# Values estimated by a neural network for materials that may not exist (not simulated directly)

Q: What does ML-r2SCAN give for CaReF<sub>6</sub> (R-3, rhombohedral)?
A: The shear modulus of elasticity is 12 GPa.